Estimated by a model fitted to DFT

* monoclinic ZrO₂, diffusion of interstitial B, q=+1: estimated r²SCAN migration barrier 1.23 eV
* α-quartz SiO₂, diffusion of interstitial Au, q=+3: ML-HSE06 migration barrier 0.7 eV
* diamond-cubic Si, diffusion of interstitial Ru, q=+1: ML-r²SCAN migration barrier 1.11 eV
* zinc-blende CdTe, Ta–vacancy pair moving on the Cd sublattice, q=+1: ML-estimated r²SCAN migration barrier 1.52 eV